A fitted model's guesses for possibly hypothetical materials.

Within ML-r²SCAN, quasi-harmonic to first order, ZrMn2Pt7 (R-3m) is found to have an α_V/3 at room temperature (r2SCAN) of 9.8 ppm/K.
Na3AgBr4 (I4/mmm, tetragonal) was studied in ML-DFT (r2SCAN), where its electron effective mass equals 0.32 m_0.
Within ML-DFT (r2SCAN), the (110) surface plane of MgHgZn2Se4 (I-42m, tetragonal) is found to have a specific surface energy of 0.38 J m-2.
Within ML-r²SCAN+rVV10, P63/mmc Ru(0001) on F-43m ScPdSb(110) (remark: this method failed a lab check) is found to have a work of separation of 3.24 J m-2.
amorphous Si36As34Te30 was studied in ML-r²SCAN with HSE06's shift (remark: a learned potential made the glass; this method failed a lab check), where its estimated Tauc bandgap E_g equals 1.04 eV.
Within ML-DFT (r2SCAN), TaCo2B4 (Immm, orthorhombic) is found to have an estimated bandgap of 0.00 eV.
K3InBi2 (P4_32_12, tetragonal) was studied in ML-r²SCAN+rVV10, where its m_h* equals 1.36 m_0.
Within ML-DFT (r2SCAN), P and W on each other's sites in WPt9P2 (P4/mmm) (charge: 0) is found to have a formation energy of a pair of neighbouring anti-site defects of 0.53 eV.
Within ML-r²SCAN+U, TiGe2F8 (C2/c, monoclinic) is found to have an estimated bandgap of 3.19 eV.
Rb11Fe6Pd2O18 (Pnnm, orthorhombic) was studied in ML-r²SCAN+rVV10, where its K_0 equals 53 GPa.
ErLuS2O (P21) was studied in ML-r²SCAN, quasi-harmonic to first order, where its α_V/3 at room temperature (r2SCAN) equals 8.0 ppm/K.
Within ML-DFT (r2SCAN), K2MgSiS4 (I-4, tetragonal) is found to have a clamped-ion permittivity ε_∞ computed with the r2SCAN functional of 3.61.
Within ML-r²SCAN+rVV10 with HSE06 band edges, an arsenic dopant on a tellurium site (As_Te) in GaTe (C2/m, monoclinic) (defect formation energy minimized over growth conditions) (remark: further charges may be stable) is found to have a defect formation enthalpy with the Fermi energy at midgap of 0.27 eV.
AgSiWO6 (C2/c) was studied in ML-DFT (r2SCAN), where its E_form equals -1.95 eV per atom.
Ar(100) (Fm-3m) with a Rh(100) (Fm-3m) overlayer was studied in ML-r²SCAN+rVV10 with HSE06 band edges (remark: this method failed a lab check), where its n-type Schottky barrier equals 3.85 eV.
La5Er4Ge4 (I4/m) was studied in ML-DFT (r2SCAN), where its Drude plasma frequency equals 1.58 eV.